# Estimates from a network trained on simulations for known or invented materials

Formula	Space group	Method	Remark	Highest phonon wavenumber at q = 0 (without LO–TO splitting) [cm^-1]
KAuS	Cmcm	ML-r2SCAN+rVV10	without LO-TO splitting	324
Ti2O(PO4)2	C2/m	ML-r²SCAN	without LO-TO splitting	1196